Q: What does ML-r2SCAN+rVV10 give for Bi (0001)/BP (110) (remark: this method failed a lab check)?
A: The interfacial cleavage energy is 0.6 J/m2.